formula	symmetry	system	functional	remark	result
HfO2	No. 61	Ta_Hf	ML-DFT-HSE06	further charges may be stable	E(+/0) - E_VBM 4.65 eV
Au5Rh	No. 65	-	ML-DFT-PBEsol	-	electrical resistivity at 300 K 9.9 μΩ·cm